ML-r²SCAN with HSE06 band edges gives Hf$_3$Si$_2$/4H-SiC(0001) (remark: this method failed a lab check) a p-type Schottky barrier of 2.2 eV. ML-r2SCAN predicts that BeLu$_2$O$_4$ [Fddd] (300 K) has a lattice thermal conductivity of a polycrystal with 100 nm grains of 4.1 W/m·K.